Just to confirm, the room-temperature ML-estimated resistivity of YTa₆ is 12.6 μΩ cm.

The ML-estimated resistivity shown by YGe2Ru2Rh2Pb is 212 μΩ cm.

Mn₀.₉₅Fe₀.₀₅B has an ML-estimated room-temperature resistivity of 97 microhm-centimetres.